Estimates, from a fitted model

Columns: ML-estimated hardness H [gigapascals]; ML-estimated volume per atom [Å³]; ML-estimated total thermal conductivity [W/(m K)]; ML-estimated shear modulus [GPa]; ML-estimated formation enthalpy [eV/at.]
SrAl2Cu2P2As2 is 5.3 19.3 2.87 42.4 -0.64
La1 Ni1 S1 is 4.14 19.9 7.6 37.9 -1.42
Co1 Cs4 F10 Hg2 is 1.38 19.8 0.76 11.9 -2.39
Zr2Fe0.12Ni0.88 is 6.1 18.5 5.9 24.3 -0.34
Ir2 Sb1 (Pnnm) is 7.3 16.7 12.2 71 -0.09
B2 Sb2 Y1 is 5.8 19.1 22.6 45.8 -0.39
Ag9 In1 S6 is 0.79 20 0.295 13.8 -0.23
CoP4 (C2/c) is 11.3 14.7 18.5 108 -0.41